BeTl6W2O10 (RT): ML-estimated band gap = 3.07 eV